Estimates for ideal, clean interfaces

| Formula | Theory | Remark | Interfacial work of separation [J m-2] |
|---|---|---|---|
| cubic BN(111)B with a MgB2(10-11) overlayer | ML-predicted r²SCAN+rVV10 | this method failed a lab check: work of separation | 2.54 |
| Cmcm TiSi2(021) on Pnma GdGaO3(100) | ML-predicted r²SCAN+rVV10 | this method failed a lab check: work of separation | 1.45 |
| Mo2N(100) (anti-anatase structure) covered by Ce(111) | ML-predicted r²SCAN+rVV10 | this method has passed no lab check, and failed one on pairs that react | 3.21 |
| Fe3Si(100) with a Ta3B2(100) overlayer | ML-predicted r²SCAN+rVV10 | - | 5.81 |
| Fm-3m AcH2(111) on Pm-3m CoGa(110) | ML-predicted r²SCAN+rVV10 | - | 1.9 |
| Pd(001) on Ti-ended TiB2(0001) (aluminium diboride structure) | ML-predicted r²SCAN+rVV10 | this method has passed no lab check, and failed one on pairs that react | 6.08 |
| Fm-3m Ir(110) on P6/mmm SrPd5(0001) | ML-predicted r²SCAN+rVV10 | - | 4.36 |
| P4/mmm CoPt(001) on Pm-3n Mo3Ge(100) | ML-predicted r²SCAN+rVV10 | - | 4.34 |
| Sr2TiO4(001) (K2NiF4 structure) covered by Ca(111) | ML-predicted r²SCAN+rVV10 | this method failed a lab check: a work of adhesion's change between two substrates | 0.87 |
| Pd2Ge(10-10) with a PtAl(110) overlayer | ML-predicted r²SCAN+rVV10 | - | 3.07 |
| Pd2Ge(10-10) with a TiTc(110) overlayer | ML-predicted r²SCAN+rVV10 | - | 4.05 |
| RuS2(100) with a ZnSnP2(100) overlayer | ML-predicted r²SCAN+rVV10 | - | 1.25 |